Learned estimates of DFT results for known or invented materials.

Q: What does ML-DFT-r2SCAN give for a (20-1)-oriented surface of La6Sn2SbTe3 [C2/m, monoclinic]?
A: The meta-GGA (r2SCAN) adsorption energy for *O is -1.6 eV.

Q: What does an ML model of the study of adsorption in HSE06+D4 (starting from r2SCAN's structures) give for a (112)-oriented surface of ZrMnRh4Zn2 intermetallic [P4/mmm, tetragonal]?
A: The ΔE_ads(CO) at the HSE06-D4 level is -2.5 eV.

Task: estimate the ML-RPBE result for the (210) surface of GaBi [F-43m].
Answer: DFT-RPBE OH adsorption energy 0.1 eV

Q: What does ML-BEEF-vdW, on RPBE's structures give for the (20-1) surface of Sr3MgSn3 [C2/m]?
A: The BEEF-vdW adsorption energy of CO is -0.6 eV.

Q: What does an ML model of the study of adsorption in HSE06 (starting from r2SCAN's structures) give for a (10-10)-oriented surface of TlCuCdSiS4 [P31, trigonal]?
A: The adsorption energy E_ads of S at the HSE06 level is 0.6 eV.

Task: estimate the ML-RPBE result for a (21-30)-oriented surface of strontium cadmium ruthenium oxide (Sr7CdRu8O24) [P-62m, hexagonal].
Answer: DFT-RPBE OH adsorption energy -0.3 eV

Task: estimate the ML model of the study of adsorption in HSE06+D4 (starting from r2SCAN's structures) result for a (01-12)-oriented surface of nickel palladium boride (NiPd3B3) [R-3, rhombohedral].
Answer: energy of adsorption of hydrogen from D4-corrected HSE06 -0.5 eV

Q: What does ML-RPBE give for a (10-10)-oriented surface of Sc2CSi [P63/mmc, hexagonal]?
A: The DFT-RPBE adsorption energy E_ads of H is -0.4 eV.

Q: What does ML-RPBE give for a (10-12)-oriented surface of UCo2Ga intermetallic [P63/mmc, hexagonal]?
A: The DFT-RPBE CO adsorption energy is -1.6 eV.

Task: estimate the ML-RPBE result for the (0001) surface of CaCu2Al [P63/mmc].
Answer: DFT-RPBE adsorption energy E_ads of Cl -2.8 eV

Q: What does an ML model of the study of adsorption in HSE06 (starting from r2SCAN's structures) give for a (111)-oriented surface of RuIr2 intermetallic [Cmcm, orthorhombic]?
A: The adsorption energy E_ads of O at the HSE06 level is 0.3 eV.

Task: estimate the ML-RPBE result for a (21-31)-oriented surface of yttrium gallium antimonide (Y6GaSb2) [P-62m, hexagonal].
Answer: DFT-RPBE adsorption energy E_ads of C 1.2 eV

Q: What does ML-DFT-r2SCAN give for a (102)-oriented surface of Hf2SnMo5 intermetallic [I-42m, tetragonal]?
A: The meta-GGA (r2SCAN) adsorption energy for *O is -2.8 eV.

Q: What does an ML model of the study of adsorption in HSE06+D4 (starting from r2SCAN's structures) give for a (10-11)-oriented surface of strontium nickel silicide (Sr2NiSi6) [P-3m1, trigonal]?
A: The ΔE_ads(H2O) at the HSE06-D4 level is -0.7 eV.

Q: What does ML-RPBE give for a (001)-oriented surface of La8ZnCu3Sn8 intermetallic [C2/m, monoclinic]?
A: The DFT-RPBE adsorption energy E_ads of N is -0.5 eV.

Task: estimate the ML-RPBE result for a (213)-oriented surface of CaGa2Co2Cu2 intermetallic [I4/mcm, tetragonal].
Answer: DFT-RPBE adsorption energy E_ads of O -0.8 eV

Task: estimate the ML-DFT-r2SCAN result for the (01-12) surface of AlGaO3 [R-3].
Answer: meta-GGA (r2SCAN) adsorption energy for *H 0.4 eV

Q: What does ML-RPBE give for a (10-17)-oriented surface of Ir2Si3S3 [R-3, rhombohedral]?
A: The DFT-RPBE adsorption energy E_ads of H is -0.4 eV.

Task: estimate the ML-RPBE result for a (111)-oriented surface of yttrium bismuth calcium oxide (YBi2Ca3O11) [Pn-3, cubic].
Answer: DFT-RPBE adsorption energy E_ads of O 2.3 eV

Task: estimate the ML model of the study of adsorption in HSE06 (starting from r2SCAN's structures) result for a (0001)-oriented surface of AlNbZn6 intermetallic [P-6m2, hexagonal].
Answer: adsorption energy E_ads of S at the HSE06 level -1.6 eV

Task: estimate the ML model of the study of adsorption in HSE06+D4 (starting from r2SCAN's structures) result for a (101)-oriented surface of scandium rhodium carbide (Sc3RhC4) [C2/m, monoclinic].
Answer: energy of adsorption of hydrogen from D4-corrected HSE06 -1.1 eV

Task: estimate the ML-DFT-r2SCAN result for a (210)-oriented surface of TaWIr2 intermetallic [Pmma, orthorhombic].
Answer: ΔE_ads(H2O) at the r²SCAN level -0.9 eV

Task: estimate the ML-BEEF-vdW, on RPBE's structures result for the (001) surface of Ba2RuO6 [C2/m].
Answer: E_ads(H) from BEEF-vdW -1.6 eV

Q: What does an ML model of the study of adsorption in HSE06+D4 (starting from r2SCAN's structures) give for the (110) surface of TiB [P4/mmm]?
A: The energy of adsorption of hydrogen from D4-corrected HSE06 is -1.3 eV.

Task: estimate the ML model of the study of adsorption in HSE06+D4 (starting from r2SCAN's structures) result for a (010)-oriented surface of niobium vanadium nitride (NbV5N4) [C2/m, monoclinic].
Answer: energy of adsorption of oxygen from D4-corrected HSE06 -2.4 eV

Task: estimate the ML model of the study of adsorption in HSE06 (starting from r2SCAN's structures) result for the (0001) surface of Ti2VN [P63/mmc].
Answer: adsorption energy E_ads of H at the HSE06 level -1.5 eV

Task: estimate the ML model of the study of adsorption in HSE06 (starting from r2SCAN's structures) result for the (110) surface of MnAu2 [Cmcm].
Answer: adsorption energy E_ads of S at the HSE06 level -0.8 eV

Q: What does ML-RPBE give for the (10-14) surface of Sc2Mg2N [R-3m]?
A: The DFT-RPBE adsorption energy E_ads of N is -2.0 eV.

Task: estimate the ML model of the study of adsorption in HSE06 (starting from r2SCAN's structures) result for a (210)-oriented surface of yttrium scandium silver carbide (YSc2AgC) [P4/mmm, tetragonal].
Answer: adsorption energy E_ads of O at the HSE06 level -3.2 eV

Q: What does ML-RPBE give for a (001)-oriented surface of thulium cobalt germanide (TmCo2Ge2) [I4/mmm, tetragonal]?
A: The DFT-RPBE adsorption energy E_ads of O is -1.3 eV.

Q: What does an ML model of the study of adsorption in HSE06+D4 (starting from r2SCAN's structures) give for a (130)-oriented surface of RuZnIn intermetallic [Cmcm, orthorhombic]?
A: The energy of adsorption of sulfur from D4-corrected HSE06 is -1.7 eV.

Task: estimate the ML-RPBE result for a (0001)-oriented surface of CaIn2 intermetallic [P63/mmc, hexagonal].
Answer: DFT-RPBE adsorption energy E_ads of H -0.1 eV